formula & space group & functional & remark & result \\
\hline
NiMnSc$_{2}$Sb$_{7}$H$_{2}$ & No. 69 & ML-r²SCAN & - & rigidity modulus 26.9 GPa \\
a-As$_{15}$Ga$_{12}$Sb$_{12}$Se$_{61}$ & - & ML-r2SCAN+rVV10 & a learned potential made the glass & Young's modulus E 20.5 GPa \\
Pnma LaYO3(001) on Fddd RuAl2(001), fit 2 & - & ML-r2SCAN+rVV10 with HSE06 band edges & - & valence-band offset (LaYO$_{3}$ minus RuAl$_{2}$) -3.77 eV \\
ZnS$_{0.4375}$Se$_{0.375}$Te$_{0.1875}$–MgS$_{1-x}$Se$_{x}$ (x = 0.1875) heterointerface, strained to GaAs$_{0.8125}$P$_{0.1875}$ (001) & - & ML-HSE06 + SOC & this method failed a lab check & valence-band offset (ZnS$_{0.4375}$Se$_{0.375}$Te$_{0.1875}$ minus MgS$_{0.8125}$Se$_{0.1875}$) 1.53 eV \\